Values estimated by a neural network for materials that may not exist (not first-principles results)

We ran ML-DFT (r2SCAN) on Zr6VS2 in P-62m and found that its energy of formation is -0.8 eV per atom.
We ran ML-HSE06 on a learned potential's paths on Cu migration by the vacancy mechanism in K2CuAs in Cmcm (charge: 1, path: the easiest) and found that its migration barrier is 1.2 eV.
We ran ML-DFT (r2SCAN) on Ti5Se8 in C2/m and found that its bulk modulus is 60 GPa.
We ran ML-DD-RSH-CAM on Na on Ca's site in Ca4LaO(BO3)3 in Cm (remark: further charges may be stable) and found that its transition level above valence band (0/-1) is 2.2 eV.
We ran ML-r2SCAN+rVV10 with HSE06 band edges on Imm2 Cu2SnTe3(010) on Ia-3 Mg3P2(110) (remark: this method failed a lab check) and found that its electron barrier is 0.8 eV.
When LaOs in contact with amorphous ZrO2 is calculated with ML-DFT (r2SCAN) (remark: a learned potential made the glass; this method failed a lab check), the effective work function is 3.5 eV.
When Sc3LiAl3Ge2 in P-62m is calculated with ML-DFT (r2SCAN), the plasma frequency is 3.2 eV.
When Ta0.55Al0.27La0.18O2.05 glass is calculated with ML-hybrid DFT (HSE06) (remark: a learned potential made the glass), the predicted gap with tail states is 5.0 eV.
We ran ML-r2SCAN+rVV10 on RbCu2AsCl6 in P321 and found that its hole mass is 15 m_e.
We ran ML-DFT (r2SCAN) on the (010) Mg2CdGeTe3Se surface in Cm and found that its adsorption energy of F by r2SCAN is -0.7 eV.
When Ca2Au9Zn3 in C222 is calculated with ML-r2SCAN+rVV10, the predicted band gap is 0.0 eV.
When In0.9375Ga0.0625As0.8125Sb0.1875/Al0.125Ga0.875Sb on GaSb(110) is calculated with ML-HSE06 with spin–orbit coupling (remark: this method failed a lab check), the electron barrier from the first layer into the second is 1.0 eV.
When amorphous Ge31As32Se37 is calculated with ML-r2SCAN+D3 (remark: a learned potential made the glass), the formation energy is 0.0 eV/atom.
When Zr3CuZn3 in Imm2 is calculated with ML-r2SCAN, quasi-harmonic to first order, the mean linear thermal expansion at 300 K by r2SCAN is 11 10⁻⁶/K.
We ran ML-r2SCAN with HSE06 band edges on Yb3Ge5 on α-Ga2O3(0001) (remark: this method failed a lab check) and found that its electron barrier is 0.3 eV.
When Zr4Sc7AlGa2Co2 in P2/m is calculated with ML-revTPSS, the energy of formation is -0.3 eV per atom.
We ran an ML model of a dielectric-dependent hybrid with spin–orbit coupling on SrZrO3/PbZr0.5Ti0.5O3 on BaSnO3(001) (remark: this method failed a lab check) and found that its electron barrier from the first layer into the second is -1.4 eV.
We ran ML-DFT (r2SCAN) on La3Y3Mg4Ti2 in I4/mmm and found that its bulk modulus is 40 GPa.
When a Ge/Si0.875Ge0.03125Sn0.09375 heterostructure grown on Si0.75Ge0.25(001) is calculated with ML-HSE06 with spin–orbit coupling (remark: this method failed a lab check), the hole barrier from the first layer into the second is 0.6 eV.
When the (111) surface of Y2ScInN in P4/mmm is calculated with ML-DFT (r2SCAN), the work function is 3.8 eV.
We ran ML-r2SCAN with HSE06's shift on amorphous Sb26Ge3Se51Te20 (remark: a learned potential made the glass; this method failed a lab check) and found that its predicted Tauc gap is 1.0 eV.
When the (221) surface of PdIn in Pm-3m is calculated with ML-DFT (r2SCAN), the work function is 4.4 eV.
When P-6m2 WN(0001) on P63mc MgTe(10-10) is calculated with ML-r2SCAN+rVV10 (remark: this method failed a lab check), the work of separation is 1.9 J/m².
When Sn3Ag9Au2 in Immm is calculated with ML-DFT (r2SCAN), the predicted band gap is 0.0 eV.
We ran ML-DFT (r2SCAN) on Ni22Ti45Zr33 glass (remark: a learned potential made the glass) and found that its formation energy is -0.1 eV/atom.
We ran ML-DFT (r2SCAN) on Al18Ni82 glass (remark: a learned potential made the glass; the modulus is about 15% above a fully relaxed glass's) and found that its Young's modulus is 126 GPa.
We ran ML-PBEsol+U on FeAlO(PO4) in P2_1/c and found that its static permittivity is 6.0.
We ran ML-r2SCAN+rVV10 with HSE06 band edges on a MgI2 (0001)/FeAs2 (010) junction and found that its valence offset (film less substrate) is -1.1 eV.
We ran ML-DFT (r2SCAN) on MnLu in contact with amorphous HfO2 (remark: a learned potential made the glass) and found that its unrelaxed work of separation is 3.6 J/m².
We ran ML-DFT (r2SCAN) on LaYSiS5 in C2/c and found that its electronic permittivity by r2SCAN is 5.7.
When FeV5P2 in Immm is calculated with ML-DFT (r2SCAN), the shear modulus is 108 GPa.
We ran ML-r2SCAN+U on Ba3Cu3(PO4)4 in C2/c and found that its energy of formation is -2.5 eV per atom.